Machine-learning estimates, not calculations

SiC in F-43m, No. 216, O hopping between interstitial positions, 3C, 2- charge state; ML-estimated r2SCAN meta-GGA; migration barrier 2.89 eV